Machine-learning estimates, not calculations

Formula  Method  Work of separation per unit area [J m⁻²]
Fm-3m Au(100) on Pm-3m Pd3Sn(100)  estimated r²SCAN+rVV10  3.5
sodium arsenide (0001) (P63/mmc) deposited on zirconium disulfide (0001) (P-3m1)  estimated r²SCAN+rVV10  0.66